Approximate values from a learned model for materials that may not exist:

Q: What does ML-r2SCAN give for amorphous W32Fe34Ta13B21 (remark: a learned potential made the glass)?
A: The ΔEf is 0.1 eV/atom.